crystal & symmetry & system & functional & remark & result \\
\hline
Nb9Te2S3 & P21/m & - & ML-r²SCAN & - & shear elastic modulus 50 GPa \\
Bi5Rh2Mg4 & Pbam & - & ML-r²SCAN & - & E$_{f}$ -0.29 eV/atom \\
Al0.375Ga0.625As0.8125P0.1875/Hg0.375Zn0.625S on InP(001) & - & - & ML-HSE06 + SOC & this method failed a lab check & valence band offset (Al$_{0.375}$Ga$_{0.625}$As$_{0.8125}$P$_{0.1875}$ relative to Hg$_{0.375}$Zn$_{0.625}$S) 0.75 eV \\
ordered Mg$_{0.5}$Zn$_{0.5}$Se & P$\bar{4}$m2, no. 115 & temperature: 300 K & ML-r2SCAN+rVV10 & - & lattice thermal conductivity without isotope scattering 15.2 W m⁻¹ K⁻¹ \\
Ho2CuB4O10 & P21/c & temp. 300 K & ML-r²SCAN & - & lattice thermal conductivity without isotope scattering 8.0 W m⁻¹ K⁻¹ \\
MgAlCN$_{3}$ & R3m, no. 160 & - & ML-r²SCAN & - & total (electronic + ionic) dielectric constant 9.0 \\
InKO$_{2}$ & I$\bar{4}$2d, no. 122 & K diffusion via vacancies, ion charge: 1, path: the easiest & ML-r2SCAN on a learned potential's paths & - & migration energy 0.61 eV \\
amorphous Ti57Y28Bi15 oxide & - & - & ML-r2SCAN+rVV10 & a learned potential made the glass & energy of formation from the elements -3.25 eV/atom \\